Properties predicted by machine learning (not calculations).

BaAu2SiSe4 [I222], Ba vacancy, in the growth that favours it most by ML-r2SCAN with HSE06 band edges (remark: further charges may be stable) → energy of defect formation with the Fermi level at the gap centre -0.31 eV
TaCoNaO₄ [P3] by ML-DFT-HSE06 → high-frequency dielectric constant 3.71
PtNi₇Pd₄ [P1̄] by ML-DFT-r2SCAN → Drude plasma energy ħΩ_p 5.07 eV
Ni2VAl [Fm-3m] by ML-DFT-r2SCAN (remark: without LO-TO splitting) → top zone-centre optical mode 311 cm^-1
Mg₃Au gate on HfO₂, interfacial oxygen 4.5 nm⁻² by ML-DFT-r2SCAN (remark: a learned potential made the glass; this method failed a lab check) → effective work function of the metal on the dielectric 3.55 eV
In0.375Al0.625As0.9375Sb0.0625/Ge0.96875Sn0.03125 on Si0.5Ge0.5(001) by ML-HSE06 + spin-orbit coupling (remark: this method failed a lab check) → CBO (Ge₀.₉₆₈₇₅Sn₀.₀₃₁₂₅ − In₀.₃₇₅Al₀.₆₂₅As₀.₉₃₇₅Sb₀.₀₆₂₅) -0.04 eV
monoclinic TaSe₃(001) on monoclinic Nb₂O₅(001) by ML-r2SCAN+rVV10 (remark: this method failed a lab check) → ideal work of separation 0.31 J m⁻²
Ni₂Ti₂Sc [P4/mbm] by ML-DFT-r2SCAN → formation energy -0.30 eV per atom
(001) Hg₃Cs₂Se₄ surface [C2/c] by ML-r2SCAN+rVV10 → surface energy σ 0.29 J m⁻²
orthorhombic Cr₃C₂(001) on rhombohedral Ga₂O₃(101̄1), coincidence cell 2 by ML-r2SCAN+rVV10 (remark: this method failed a lab check) → ideal work of separation 2.77 J m⁻²
Bi₂Ba₅O₁₀ [Cc] by ML-DFT-HSE06 → predicted Eg 2.77 eV
AgLaCaTe<sub>3</sub> [P2<sub>1</sub>/m], substitutional Tb on the Ag site, in the growth that favours it most by ML-r2SCAN+rVV10 with HSE06 band edges (remark: further charges may be stable) → energy of defect formation with the Fermi level at the gap centre 2.36 eV
IrNi₁₁ [P4/mmm] by ML-DFT-r2SCAN → Drude plasma energy ħΩ_p 5.51 eV
CaB₂Te(TeH)₆·2H₂O [P1̄], neutral boron vacancy (V_B), in the boron-rich limit by ML-r2SCAN+rVV10 → formation energy 1.59 eV
Ga₄Mg₂Ba₂Se₅S₅ [Pca2₁] by ML-DFT-r2SCAN → predicted Eg 2.63 eV
P213 ZrOS(110) on P-31m InSiTe3(0001) by ML-r2SCAN+rVV10 with HSE06 band edges → VBO (ZrOS − InSiTe₃) -1.27 eV